Estimates for ideal, clean interfaces

1. NbP(001) [I41md] on a TiW(100) [Fd-3m] [bcc (100)] substrate: surrogate r2SCAN+rVV10 work of separation 4.34 J/m²
2. NbPd3(112) [I4/mmm] on a GdScO3(110) [Pnma] substrate: surrogate r2SCAN+rVV10 (remark: this method failed a lab check: work of separation) work of separation 2.12 J/m²
3. ScPt3(111) [Pm-3m] on a ZnF2(101) [P42/mnm] substrate: surrogate r2SCAN+rVV10 (remark: this method failed a lab check: work of separation) work of separation 1.35 J/m²
4. CaAg(010) [Cmcm] on a LaGa2(10-11) [P6/mmm] substrate: surrogate r2SCAN+rVV10 work of separation 1.46 J/m²
5. P63/mmc Mg(10-10) on I41/amd ZrSiO4(110): surrogate r2SCAN+rVV10 (remark: this method failed a lab check: work of separation) work of separation 0.83 J/m²
6. Au(001) on SrO-ended SrTiO3(001) (cubic perovskite structure): surrogate r2SCAN+rVV10 (remark: this method failed a lab check: a work of adhesion's change between two substrates) work of separation 0.85 J/m²
7. ThSe(100) [Fm-3m] on a LaSe(100) [Fm-3m] substrate: surrogate r2SCAN+rVV10 work of separation 1.46 J/m²
8. TiB(001) [Pnma] on a Ba2ZnN2(101) [I4/mmm] substrate: surrogate r2SCAN+rVV10 (remark: this method failed a lab check: work of separation) work of separation 2.21 J/m²
9. Yb(100) [Fm-3m] on a Gd2BiO2(103) [I4/mmm] substrate: surrogate r2SCAN+rVV10 work of separation 1.27 J/m²
10. YSi2(001) [I41/amd] on an AlInAs2(001) [P-4m2] [zincblende (100)] substrate: surrogate r2SCAN+rVV10 (remark: this method failed a lab check: work of separation) work of separation 1.27 J/m²
11. Bi2Ir2O7(110) [Fd-3m] on a Ni3S2(01-12) [R32] substrate: surrogate r2SCAN+rVV10 work of separation 2.39 J/m²
12. TmOI(001) [P4/nmm] on an AlNbO4(20-1) [C2/m] substrate: surrogate r2SCAN+rVV10 work of separation 0.23 J/m²
13. NbIr3(100) [Pm-3m] on a Sb(0001) [R-3m] substrate: surrogate r2SCAN+rVV10 work of separation 2.85 J/m²
14. film of Ta(110) on SnO2(110): surrogate r2SCAN+rVV10 (remark: this method failed a lab check: a work of adhesion's change between two substrates) work of separation 3.25 J/m²
15. Pd7Se4(010) [P21212] on a NbTe2(10-1) [C2/m] substrate: surrogate r2SCAN+rVV10 work of separation 0.87 J/m²
16. MoC(10-10) [P-6m2] on an AcH2(111) [Fm-3m] substrate: surrogate r2SCAN+rVV10 work of separation 2.82 J/m²
17. Tc(0001) [P63/mmc] on a LaSn3(111) [Pm-3m] substrate: surrogate r2SCAN+rVV10 work of separation 2.84 J/m²
18. I4/mcm Zr2Si(001) on I-42d ZnGeAs2(110): surrogate r2SCAN+rVV10 (remark: this method failed a lab check: work of separation) work of separation 2.96 J/m²
19. I4/mmm ZrH2(112) on Pbca ZnSb(010): surrogate r2SCAN+rVV10 (remark: this method failed a lab check: work of separation) work of separation 1.55 J/m²
20. HfSi(210) [Pnma] on a Ni2Si(100) [Pnma] substrate: surrogate r2SCAN+rVV10 work of separation 3.4 J/m²
21. Bi2Te3(0001) [R-3m] on a ZnTe(111)A [F-43m] substrate: surrogate r2SCAN+rVV10 work of separation 0.33 J/m²
22. Co(10-10) [P63/mmc] on a CuAl(10-1) [C2/m] substrate: surrogate r2SCAN+rVV10 work of separation 3.92 J/m²
23. Cmcm TlI(111) on Cmc21 Sr2Nb2O7(010): surrogate r2SCAN+rVV10 work of separation 0.33 J/m²
24. LiPb(10-11) [R-3m] on a Cr3C(001) [Pnma] substrate: surrogate r2SCAN+rVV10 work of separation 2.62 J/m²
25. Pd3B(001) [Pnma] on a ZrB12(100) [Fm-3m] substrate: surrogate r2SCAN+rVV10 work of separation 3.27 J/m²
26. P63/mmc V2AlC(10-10) on P63/mmc La(0001): surrogate r2SCAN+rVV10 work of separation 2.2 J/m²
27. film of Rh(001) on Sr-terminated SrMoO3(001): surrogate r2SCAN+rVV10 (remark: this method has passed no lab check, and failed one on pairs that react) work of separation 1.66 J/m²
28. Co2MnGa(110) [Fm-3m] on a CaI2(0001) [P-3m1] substrate: surrogate r2SCAN+rVV10 (remark: this method failed a lab check: work of separation) work of separation 0.3 J/m²
29. film of Pb(111) on Pd2Si(10−11): surrogate r2SCAN+rVV10 (remark: this method has passed no lab check, and failed one on pairs that react) work of separation 1.63 J/m²
30. Imm2 SrSi6N8(100) on R-3m B(10-11): surrogate r2SCAN+rVV10 work of separation 4.89 J/m²
31. Hf(10-11) [P63/mmc] on a SrTl(110) [Pm-3m] substrate: surrogate r2SCAN+rVV10 work of separation 2.12 J/m²
32. YSi(111) [Cmcm] on a ZnSe(110) [F-43m] substrate: surrogate r2SCAN+rVV10 (remark: this method failed a lab check: work of separation) work of separation 0.9 J/m²